These calculated values have been blurred a little, so none is exact.

The predicted metastable transition level below conduction band (-2/-3) for Si on Y's site next to a vacancy of Y in cubic Y2O3 (Ia-3), using approximate DFT-HSE06, is about 0.0 eV.
Applied to F on O's site next to N on O's site in rutile SnO2 (P42/mnm), approximate DFT-HSE06 gives the metastable transition level below conduction band (+4/+3) as 2.49 eV.
In this work, the metastable transition level below conduction band (+3/+2) for a N–Al defect pair (NO–AlLa) in A-lanthana at the approximate DFT-HSE06 level is about 3.89 eV.
In the approximate DFT-HSE06 description of a silicon–oxygen divacancy (VSi–VO) in zircon-type hafnium silicate (remark: the host may rearrange around v_O–v_Si(+1); v_O–v_Si can rearrange into a lower defect), the metastable transition level below conduction band (+1/0) is about 4.4 eV.
